# Output of a DFT surrogate for known or invented materials (not calculations)

Au(111) (Fm-3m) deposited on InF3(0001) (R-3c) / ML-r²SCAN+rVV10 with HSE06 band edges (remark: this method failed a lab check) / electron barrier 1.92 eV
Cu(111)/ZrO2(101) (tetragonal zirconia structure) interface / ML-r²SCAN+rVV10 with HSE06 band edges / electron barrier 1.67 eV
interface between Zr3Ga2 and BeTe(001) / ML-r2SCAN / interface energy 0.22 J/m²
amorphous Ge11Sb20S49Te20 / ML-r²SCAN+D3 (remark: a learned potential made the glass) / formation energy -0.15 eV/atom
Ca3HfSi8 [P-4m2, no. 115] / ML-r2SCAN / bulk modulus 74 GPa
monolayer HfSe2 on In(101) / ML-r²SCAN+rVV10 / unrelaxed work of separation 0.48 J/m²
ordered GaSb0.5As0.5 [P-4m2, no. 115] / ML-HSEsol (remark: without LO-TO splitting) / highest zone-center phonon 248 cm-1
Zr4SrAgZn2 [R-3m] / ML-r2SCAN / plasma frequency 2.51 eV
BaTiO3(100) (P4mm) with a PbCl2(100) (Pnma) overlayer / ML-r²SCAN+rVV10 with HSE06 band edges / valence offset (film less substrate) 0.08 eV
amorphous SiO2/HfO2 gate stack with 75% V–25% P oxide dipole layer / ML-r2SCAN (remark: a learned potential made the glass; this method failed a lab check; the HfO2 is largely crystalline) / threshold shift -0.303 V
In0.6875Al0.0625Ga0.25As/In0.25Al0.75As0.75Sb0.25 interface grown on GaAs(110) / ML-HSE06 with spin–orbit coupling (remark: this method failed a lab check) / electron barrier from the first layer into the second 0.40 eV
La2CoMg6 [Fm-3m], (311) surface / ML-r2SCAN / adsorption energy of S by r2SCAN -3.31 eV
CsCd2RhS4 [Pmn21, no. 31] / an ML model of a calculation of effective masses (r²SCAN on HSE06's structure, without spin-orbit coupling) / mean hole mass 2.57 mₑ
Fr2NaGdBr6 [Fm-3m, no. 225] / ML-HSE06 / estimated band gap 5.25 eV
largely disordered RuTl–a-ZrO2 interface / ML-r2SCAN (remark: a learned potential made the glass) / unrelaxed work of separation 0.66 J/m²
ZnGeAsP [Cc], Al on Zn's site, in the growth that favours it most / ML-r²SCAN with HSE06 band edges (remark: further charges may be stable) / formation energy with Fermi level in mid gap 0.58 eV
Sb2S [P-3m1, no. 164] / ML-r2SCAN / plasma frequency 2.61 eV
Ba0.5Ca0.5Hf0.25Ti0.75O3/LaGaO3 on NdScO3(001) / an ML model of a dielectric-dependent hybrid with spin–orbit coupling (remark: this method failed a lab check) / hole barrier from the first layer into the second 0.07 eV
CsGeIBr2 [Cm, no. 8] / ML-r²SCAN+rVV10 / electron effective mass 0.210 m_e
LuY35Mo6O72 [P1], (2-14) surface / ML-r2SCAN / surface energy 1.01 J/m2
wurtz-stannite Ag2CdSnS4, substitutional Cr on the Sn site / ML-r²SCAN with HSE06 band edges (remark: further charges may be stable) / transition level above valence band (0/-1) 1.16 eV
La4Hf3O12 [P1], interstitial La / ML-HSE06 (remark: further charges may be stable) / transition level above valence band (0/-1) 5.08 eV
ordered CuIn0.5Al0.5S2 [I-42m, no. 121], substitutional Sn on the In site / ML-r²SCAN with HSE06 band edges (remark: further charges may be stable) / transition level above valence band (+1/0) 1.07 eV
LiCrGe2O6 [Cmc21, no. 36] / ML-r²SCAN+U / electron effective mass 1.79 m_e